junction between In₀.₆₈₇₅Ga₀.₃₁₂₅As₀.₆₂₅P₀.₃₇₅ and AlAs, strained to InP (001) by ML-HSE06 + SOC (remark: this method failed a lab check) -> CBM of AlAs relative to In₀.₆₈₇₅Ga₀.₃₁₂₅As₀.₆₂₅P₀.₃₇₅ 0.54 eV
junction between Al₀.₁₂₅Ga₀.₈₇₅P₀.₆₂₅Sb₀.₃₇₅ and InₓAl₁₋ₓAs (x = 0.25), strained to InP (001) by ML-HSE06 + SOC (remark: this method failed a lab check) -> CBM of In₀.₂₅Al₀.₇₅As relative to Al₀.₁₂₅Ga₀.₈₇₅P₀.₆₂₅Sb₀.₃₇₅ 0.17 eV
junction between GaAs₁₋ₓSbₓ (x = 0.625) and Al₀.₇₅Ga₀.₂₅As₀.₆₂₅Sb₀.₃₇₅, strained to InP (110) by ML-HSE06 + SOC (remark: this method failed a lab check) -> CBM of Al₀.₇₅Ga₀.₂₅As₀.₆₂₅Sb₀.₃₇₅ relative to GaAs₀.₃₇₅Sb₀.₆₂₅ 0.36 eV
junction between GaAs₁₋ₓPₓ (x = 0.3125) and AlAs₁₋ₓPₓ (x = 0.125), strained to InP (001) by ML-HSE06 + SOC (remark: this method failed a lab check) -> CBM of AlAs₀.₈₇₅P₀.₁₂₅ relative to GaAs₀.₆₈₇₅P₀.₃₁₂₅ 0.16 eV